Estimates for ideal, clean interfaces

According to ML-estimated r²SCAN+rVV10, BaMoO3(110) on Ga4GeO8(001) (remark: this method failed a lab check: work of separation) has a work of interfacial separation of 1.48 J/m².
According to ML-estimated r²SCAN+rVV10, SrN2O6(100) on Ba4Sb2O(001) has a work of interfacial separation of 0.44 J/m².
At the ML-estimated r²SCAN+rVV10 level, copper(111) on InGaO3(0001) (remark: this method failed a lab check: work of separation) shows a work of interfacial separation of 1.12 J/m².
At the ML-estimated r²SCAN+rVV10 level, Pnma TiB(001) on Fm-3m Tl2PtCl6(100) (remark: this method failed a lab check: work of separation) shows a work of interfacial separation of 1.8 J/m².